## Y$_8$Sn$_3$AsSe$_3$ in P1
ML-r2SCAN+rVV10 results
plasma frequency: 2.2 eV

## amorphous Ge15Sb34Se51
an ML model of a learned potential results
density: 5.1 g/cm³

## Sr3Si2 in P4/mbm, (110) surface
ML-r2SCAN+rVV10 results
surface energy: 0.7 J/m2

## Os(0001) bonded to rutile-type IrO$_2$(110)
ML-r2SCAN+rVV10 results
remark: this method failed a lab check
work of separation: 2.8 J/m²